Calculated results with some random noise added

Q: What does approximate HSE06 give for a vacant C site next to a single Sc atom replacing Si in 4H-SiC?
A: The ε(+1/0) − E_V is 2.01 eV.

Q: What does approximate HSE06 give for an Al_Zr substitution next to a missing O atom in Hf0.5Zr0.5O2 in hafnia's polar orthorhombic form, with Hf and Zr in alternate (001) planes?
A: The (-1/-3) level measured from the valence band maximum is 5.98 eV.